Machine-learning estimates for materials that may not exist.

CsNaTcH9 (Pnma); ML-DFT (r2SCAN); hole mass (along c) 9.3 m_e
K₂GeF₆ (#225); ML-DFT (r2SCAN); elastic constant (C44) 9.1 GPa
Ta₂YGa₂ (#12); ML-DFT (r2SCAN); interband ε2 (2 eV) 16.5
BaZr₂Zn₂In₂ (#166); ML-DFT (r2SCAN); states at Fermi level 0.378 per eV per atom
In₂Ni₁₀Pt₅Au₃ (#160); ML-DFT (r2SCAN); spin polarisation at Fermi level -56 %
LaSc₂Ni₄Al (#166); ML-DFT (r2SCAN); absorption of a small sphere in water (700 to 1350 nm) 4.94 μm²/μm³
V₃GeAs₂ (#71); ML-DFT (r2SCAN); elastic constant (C13) 66 GPa
Na₃PS₄ (#31), Ti-for-Na substitution; ML-r²SCAN+rVV10, against HSE06's band edges; defect's deepest level, from the nearer band edge 1.56 eV
SrAl4Se7 (Pmn21); ML-DFT (r2SCAN); mean phonon frequency 192 cm-1
CaCoNi₂ (#160); ML-DFT (r2SCAN); lowest plasmon 8.3 eV
RbVMoO₆ (#62); ML-DFT (r2SCAN); electron polaron binding 322 meV
LaNbZnBiPO₆ (#166); ML-DFT (r2SCAN); electronic polarisability 21.9 Å³ per formula unit